compound & method & remark & result \\
\hline
In$_{0.1875}$Ga$_{0.8125}$As$_{0.0625}$P$_{0.9375}$/AlAs$_{1-x}$P$_x$ (x = 0.375) interface on a (001) GaAs substrate & ML-HSE06+SOC & this method failed a lab check & valence band discontinuity ΔE$_v$ (positive if higher in In$_{0.1875}$Ga$_{0.8125}$As$_{0.0625}$P$_{0.9375}$) 0.35 eV \\
AlP/In$_x$Al$_{1-x}$N (x = 0.125) interface on a (0001) AlN substrate & ML-HSE06+SOC & this method failed a lab check & valence band discontinuity ΔE$_v$ (positive if higher in AlP) 0.56 eV \\
GaAs$_{1-x}$Sb$_x$ (x = 0.875)/Al$_{0.0625}$Ga$_{0.9375}$As$_{0.0625}$Sb$_{0.9375}$ interface on a (001) GaSb substrate & ML-HSE06+SOC & this method failed a lab check & valence band discontinuity ΔE$_v$ (positive if higher in GaAs$_{0.125}$Sb$_{0.875}$) 0.02 eV \\
In0.1875Al0.125Ga0.6875As0.5P0.5/GaAs on GaP(001) & ML-HSE06+SOC & this method failed a lab check & valence band discontinuity ΔE$_v$ (positive if higher in In$_{0.1875}$Al$_{0.125}$Ga$_{0.6875}$As$_{0.5}$P$_{0.5}$) -0.31 eV \\